The following values are all machine-learning estimates of the named functional's results, rather than calculations or measurements. Some random noise has been added.

Within the ML-HSE06 approximation, the pair dissociation energy (energy needed to split the neutral pair into isolated neutral defects) for the Sb_N substitutional defect in the first coordination shell of a single Zn interstitial in AlN (P63mc) takes the value 0.7 eV.
System: a single Nb atom replacing Ga as a nearest neighbour of substitutional W on the Ga site in β-Ga2O3 (remark: all defects neutral); functional: ML-HSE06; defect-pair binding energy: about -1.05 eV.
We report the ML-HSE06 pair dissociation energy (energy needed to split the neutral pair into isolated neutral defects) for Ta at an interstitial site adjacent to La occupying one Zn site in zinc-blende ZnTe as 0.8 eV.
The ML-HSE06 result for the neutral-pair binding energy of a complex of the C_i defect and one Fe atom in an interstitial position at nearest-neighbour separation in cuprite Cu2O is 2.4 eV.
System: monolayer MoTe2 containing one O atom in place of a host Mo atom and Se substituting for Mo as nearest neighbours; functional: ML-HSE06; complex binding energy (sum of the two neutral formation energies minus that of the neutral pair): 0.9 eV.
